compound  symmetry  case  functional  remark  result
Li<sub>3</sub>SnTe  P4/nmm  -  ML-r2SCAN+rVV10  -  ΔE<sub>f</sub> -0.76 eV per atom
silicon tetrahydride  C2/c  -  ML-rev-vdW-DF2  -  ΔE<sub>f</sub> -0.02 eV per atom
LiAc<sub>2</sub>TaO<sub>6</sub>  P2<sub>1</sub>/c  (1 0 -2) face, from the bulk band edges  ML-r²SCAN  -  ionization potential 5.30 eV
AgAs<sub>2</sub>  P2<sub>1</sub>/c  Ag<sub>As</sub>, growth conditions most conducive to defect formation  ML-r2SCAN with HSE06 band edges  further charges may be stable  formation energy for E<sub>F</sub> in the middle of the band gap 1.18 eV
YAg3La2Se6  C2/m  -  ML-r²SCAN  without LO-TO splitting  highest optical phonon frequency at Γ 190 cm-1
IrOF  Pnma  (2 0 1) face, from the bulk band edges  ML-r²SCAN  -  ionization potential 6.06 eV
Sr<sub>2</sub>LaTaO<sub>6</sub>  P-1  Mg<sub>La</sub>, growth conditions most conducive to defect formation  ML-r2SCAN with HSE06 band edges  further charges may be stable  formation energy for E<sub>F</sub> in the middle of the band gap 0.36 eV
a-Si-B-Mo (22 at.% B and 10 at.% Mo, balance Si)  -  -  ML-r²SCAN  a learned potential made the glass; the modulus is about 15% above a fully relaxed glass's  modulus of elasticity in tension 116 GPa